Surrogate-model predictions

compound	space group	system	method	remark	result
diamond cubic Si	Fd-3m	Te on Si's site next to interstitial Cu	surrogate HSE	shallow levels aren't counted	(+/0) defect level above the top of the valence band 1.01 eV
β-Si3N4	P63/m	Ti on Si's site next to interstitial Cr	ML-estimated HSE	-	Eb for p-type limit, EF = Ev (positive = bound) 0.36 eV
α-Al2O3	-	substitutional iron impurity at the aluminum site complexed with a vacancy on the aluminum sublattice	ML-estimated HSE	shallow levels aren't counted	(3-/4-) defect level above the top of the valence band 5.61 eV
m-HfO2	-	substitutional indium impurity at the hafnium site complexed with a substitutional selenium impurity at the oxygen site	ML-predicted HSE	shallow levels aren't counted	(5+/3+) defect level above the top of the valence band 0.94 eV
zinc-blende ZnTe	-	substitutional germanium impurity at the zinc site complexed with a substitutional sulfur impurity at the tellurium site	ML-estimated HSE	-	Eb for (Ge_Zn-S_Te)[0] formed from Ge_Zn[0] + S_Te[0] (positive = bound) 0.41 eV
h-BN	P6_3/mmc	substitutional chlorine impurity at the nitrogen site complexed with a substitutional sulfur impurity at the nitrogen site	estimated HSE	-	Eb for (Cl_N-S_N)[+] formed from Cl_N[0] + S_N[+] (positive = bound) 0.43 eV
TaC (tantalum carbide)	Fm-3m	vacancy-assisted diffusion of substitutional nickel on carbon sites, rock-salt	surrogate r²SCAN	-	migration barrier 3.86 eV
SnO	P4/nmm	Br migration by the interstitial mechanism, tetragonal, charge +3	ML-estimated HSE	-	migration barrier 1.07 eV
InGaZnO4 (indium gallium zinc oxide)	P2/m	substitutional beryllium impurity at the gallium site complexed with a substitutional phosphorus impurity at the zinc site, an ordered alloy	ML-predicted HSE	-	Eb for neutral defects (positive = bound) 2.78 eV
cubic Y2O3	Ia-3	substitutional arsenic impurity at the yttrium site complexed with a substitutional beryllium impurity at the yttrium site	ML-estimated HSE	-	Eb for (As_Y-Be_Y)[2+] formed from As_Y[2+] + Be_Y[0] (positive = bound) 0.97 eV
hexagonal La2O3	P-3m1	substitutional carbon impurity at the lanthanum site complexed with a substitutional silicon impurity at the oxygen site	ML-predicted HSE	-	Eb for (C_La-Si_O)[3+] formed from C_La[+] + Si_O[2+] (positive = bound) 3.23 eV
HfZrO4 (hafnium zirconium oxide)	Pc	substitutional titanium impurity at the hafnium site complexed with a substitutional zinc impurity at the hafnium site, an ordered alloy	ML-predicted HSE	-	Eb for neutral defects (positive = bound) 0.4 eV